# ML estimates

Crystal, Space group, Method, Result
LiInF4, I41/a, ML-DFT-r2SCAN, high-frequency dielectric constant ε∞ (r2SCAN) 2.34
MgPdP2O7, P-1, "ML-HSE06, on the structure from r2SCAN+U", optical permittivity ε_opt 3.01
Hg3Te2O9, P21/m, ML-DFT-HSE06, optical permittivity ε_opt 4.10
Ca2ZnBi2, Cmc21, ML-DFT-r2SCAN, optical permittivity ε_opt 14.6
K4PbSi2Se6, C2, ML-r2SCAN and r2SCAN+rVV10, optical permittivity ε_opt 4.84
ReOS, Pmm2, ML-DFT-HSE06, optical permittivity ε_opt 9.7
Sr2MgAs2, Ibam, ML-DFT-r2SCAN, high-frequency dielectric constant ε∞ (r2SCAN) 7.47
Cs2CaNb2O7, I4/mmm, ML-DFT-HSE06, optical permittivity ε_opt 4.00
Cu2(NO3)Br, Pnma, ML-DFT-HSE06, optical permittivity ε_opt 3.81
YSeCl, P63mc, ML-DFT-HSE06, optical permittivity ε_opt 4.35
Eu4OCl6, P63mc, ML-DFT-r2SCAN, optical permittivity ε_opt 3.76
Mg2Si5O12, P2/c, ML-DFT-r2SCAN, optical permittivity ε_opt 2.39